ML-r²SCAN+rVV10 gives KSr₂AcS₄ [P2/m] a ΔHf of -2.3 eV atom⁻¹.
ML-r²SCAN gives NaPt₃AgB [P4/nbm] an ωp of 5.1 eV.
ML-r²SCAN gives Bi₂MgPdO₆ [P2₁/c] (at 300 K) a monoisotopic lattice thermal conductivity of 4 W/m·K.
ML-r²SCAN gives (Ta,Gd)Ox-inserted amorphous SiO₂/HfO₂ at a cation dose of 10.9×10¹⁴ cm⁻² (50% Ta, 50% Gd) (remark: a learned potential made the glass; this method failed a lab check; the HfO2 is largely crystalline) a Vth shift of -0.21 V.
ML-r²SCAN with HSE06 band edges gives a sodium interstitial defect in B₂O₃ [Cmc2₁] (in the growth that favours it most) (remark: further charges may be stable) a formation energy for EF in the middle of the band gap of 3.3 eV.
ML-r²SCAN+rVV10 predicts that Pr14SnBi10 [P6/mmm] has an ωp of 2.0 eV.
ML-r²SCAN gives MgB₇ [Imma] an effective mass of electrons of 0.5 mₑ.
ML-r²SCAN gives a-Si₀.₉₅La₀.₀₅O₀.₆₉₇N₀.₈₅₂ (remark: a learned potential made the glass) an εs of 8.